A fitted model's guesses for materials that may not exist (not first-principles results).

We ran ML-DFT (r2SCAN) on C5Ta6Zr3 [No. 51] and found that its bulk modulus is 227 GPa.